Neural-network predictions for known or invented materials

Calculations on Sn(In) in triclinic In₂Se₃ in P1̄, triclinic with ML-hybrid DFT (HSE06) (remark: further charges may be stable) yield a transition level below conduction band (+1/0) of 0.17 eV. Calculations on Zr(Lu) in beta-YF3-type LuF₃ with ML-r2SCAN with HSE06 band edges (remark: further charges may be stable) yield a transition level below conduction band (+1/0) of 2.88 eV. Calculations on Cl(S) in cubic AgAl₅S₈ in F4̄3m, cubic with ML-r2SCAN with HSE06 band edges (remark: further charges may be stable) yield a transition level below conduction band (+1/0) of 0.00 eV. With ML-r2SCAN with HSE06 band edges, we obtain for Co(Ga) in cubic In₃GaO₆ in Ia3̄, cubic (remark: further charges may be stable) a transition level below conduction band (+1/0) of 1.59 eV. Calculations on Hᵢ in tetragonal CuIn₂PS₂ in I4̄m2, tetragonal with ML-r2SCAN with HSE06 band edges (remark: further charges may be stable) yield a transition level below conduction band (+1/0) of 0.00 eV. With ML-hybrid DFT (HSE06), we obtain for vanadium at the technetium position in tetragonal KTcO₄ in I4₁/a, tetragonal (remark: further charges may be stable) a transition level below conduction band (+1/0) of 2.29 eV. Calculations on P vacancy in ZnGeP2 in I-42d with ML-hybrid DFT (HSE06) (remark: further charges may be stable) yield a transition level below conduction band (+1/0) of 1.35 eV. Calculations on Mn on Ca's site in CaSeO4 in Cmcm with ML-DD-RSH-CAM (remark: further charges may be stable) yield a transition level below conduction band (+1/0) of 4.83 eV. Calculations on Mo on V's site in V2Zn4Si2O13 in R-3m with ML-DD-RSH-CAM (remark: further charges may be stable) yield a transition level below conduction band (+1/0) of 1.51 eV. With ML-r2SCAN+rVV10 with HSE06 band edges, we obtain for Cr vacancy in CrSe3 in Ama2 (remark: further charges may be stable) a transition level below conduction band (+1/0) of 1.05 eV. Calculations on Zr(Sc) in orthorhombic ScInS₃ in Cmc2₁, orthorhombic with ML-r2SCAN+rVV10 with HSE06 band edges (remark: further charges may be stable) yield a transition level below conduction band (+1/0) of 0.69 eV. Calculations on O(F) in tetragonal AgFeF₄ in I4/mcm, tetragonal with ML-r2SCAN with HSE06 band edges (remark: further charges may be stable) yield a transition level below conduction band (+1/0) of 2.76 eV.